Estimates for ideal, clean interfaces

Task: estimate the ML-r2SCAN+rVV10 result for α-Ti3SiC2(10-12)/trigonal IrGe4(10-11).
Answer: work of separation (WoS) 2.23 J m-2

Q: What does ML-r2SCAN+rVV10 give for the rutile-structured titanium dioxide (110)–CuAu(101) interface (remark: this method failed a lab check: a work of adhesion's change between two substrates)?
A: The interfacial cleavage energy is 0.98 J m-2.

Task: estimate the ML-r2SCAN+rVV10 result for Pm-3m TaIr3(100) on R-3m Sb(0001).
Answer: work of separation (WoS) 2.8 J m-2

Q: What does ML-r2SCAN+rVV10 give for orthorhombic BiTi8O7(010)/cubic lanthanum phosphide (100) (remark: this method failed a lab check: work of separation)?
A: The work of separation (WoS) is 1.01 J m-2.

Q: What does ML-r2SCAN+rVV10 give for monoclinic Pt3Si(10-1)/hexagonal magnesium(0001)?
A: The work of separation (WoS) is 2.97 J m-2.

Q: What does ML-r2SCAN+rVV10 give for cubic yttrium dihydride (110)/cubic LaZn(100)?
A: The work of separation (WoS) is 1.56 J m-2.

Q: What does ML-r2SCAN+rVV10 give for orthorhombic CaTi2O4(001)/CsCl-type PrHg(111)?
A: The work of separation (WoS) is 1.83 J m-2.

Task: estimate the ML-r2SCAN+rVV10 result for Fm-3m TiN(100) on Pmmm KAuO2(001) (remark: this method failed a lab check: work of separation).
Answer: work of separation (WoS) 0.22 J m-2

Q: What does ML-r2SCAN+rVV10 give for cubic PtAl(110)/γ′-Cu3Al(100)?
A: The work of separation (WoS) is 3.05 J m-2.

Q: What does ML-r2SCAN+rVV10 give for cubic niobium-germanium(100)/cubic nickel monoaluminide (110)?
A: The work of separation (WoS) is 3.29 J m-2.

Q: What does ML-r2SCAN+rVV10 give for cubic HfRu(110)/orthorhombic AlGaN2(100) [wurtzite (11-20)] (remark: this method failed a lab check: work of separation)?
A: The work of separation (WoS) is 2.81 J m-2.

Task: estimate the ML-r2SCAN+rVV10 result for cubic aluminum arsenide (100)/tetragonal Ga2AsP(001) [zincblende (100)].
Answer: work of separation (WoS) 3.02 J m-2